Surrogate-model predictions

{"compound": "α-quartz SiO2", "space_group": "P3221", "system": "As on Si's site next to Hf on Si's site", "method": "ML-predicted HSE06", "binding energy (positive if they attract) (As_Si(-1) + Hf_Si(0) → As_Si–Hf_Si(-1)) [eV]": 0.81}
{"compound": "diamond cubic silicon", "space_group": "Fd-3m, No. 227", "system": "(Co_i + Ag_Si) complex", "method": "ML-predicted HSE06", "binding energy (positive if they attract) (Fermi level at mid-gap) [eV]": 0.88}
{"compound": "tetragonal tin monoxide", "system": "interstitial Cr (Cr_i) diffusion, doubly positive", "method": "ML-predicted r²SCAN", "migration barrier [eV]": 0.73}
{"compound": "rhombohedral lanthanum aluminate", "system": "(H_i + Li_Al) complex", "method": "ML-estimated HSE06", "remark": "shallow levels aren't counted", "transition level above valence band (+1/-1) [eV]": 0.77}
{"compound": "α-alumina", "space_group": "R-3c, No. 167", "system": "(Zr_Al + Nb_Al) complex", "method": "surrogate HSE06", "remark": "shallow levels aren't counted", "transition level above valence band (+1/0) [eV]": 5.64}
{"compound": "sinoite (disilicon dinitride oxide)", "system": "(Fe_i + C_N) complex", "method": "surrogate HSE06", "binding energy (positive if they attract) (between neutral defects) [eV]": 2.4}
{"compound": "bixbyite In2O3", "space_group": "Ia-3", "system": "Mg on In's site next to Se on O's site", "method": "ML-predicted HSE06", "binding energy (positive if they attract) (Fermi level at the conduction band's bottom) [eV]": 0.24}
{"compound": "wurtzite gallium nitride", "system": "(Mn_i + Cl_N) complex", "method": "ML-HSE06", "remark": "shallow levels aren't counted", "transition level above valence band (+2/+1) [eV]": 2.75}
{"compound": "zinc-blende silicon carbide", "system": "(F_i + As_Si) complex", "method": "ML-HSE06", "binding energy (positive if they attract) (As_Si(+1) + F_i(+1) → As_Si–F_i(+2)) [eV]": -0.46}
{"compound": "HfO2", "space_group": "Pca21", "system": "P on O's site next to Ta on Hf's site", "method": "surrogate HSE06", "binding energy (positive if they attract) (P_O(+5) + Ta_Hf(+1) → P_O–Ta_Hf(+6)) [eV]": -0.39}
{"compound": "wurtzite ZnO", "space_group": "P63mc", "system": "C on Zn's site next to interstitial Cl", "method": "surrogate HSE06", "remark": "shallow levels aren't counted", "transition level above valence band (+3/+1) [eV]": 1.41}
{"compound": "beta-gallium oxide", "system": "complex formed by interstitial vanadium and substitutional Mo on the Ga site", "method": "surrogate HSE06", "binding energy (positive if they attract) (Mo_Ga(+2) + vanadium_i(+2) → Mo_Ga–vanadium_i(+4)) [eV]": -1.17}